Bi3Mn4O12(ClO3) (space group P312) by ML-r2SCAN+U+rVV10 → hole mass 2.92 m_e
Ge5Mn3Ni24 (space group #123) by ML-r2SCAN → bulk modulus K 199 GPa
Fe4O32ScTa3W8 (space group #2) by ML-HSE06 → formation enthalpy -2.24 eV/atom
NiMn (space group Pm-3m), Ni and Mn on each other's sites, charge: 0 by ML-r2SCAN → formation energy of a pair of neighbouring anti-site defects 0.77 eV
Co3V gate on a-ZrO2 by ML-r2SCAN (remark: a learned potential made the glass; this method failed a lab check) → effective metal work function 4.29 eV
Ag2Ba2F11Mg3 (space group #47) by ML-HSE06 → estimated bandgap 0.00 eV
Ac2O6Pu (space group #58) by ML-r2SCAN+U and HSE06 → electronic part of the relative permittivity (ε_el) 4.07
La4MgSb3Sr2Te3 (space group #186) by ML-r2SCAN+rVV10 → formation enthalpy -1.56 eV/atom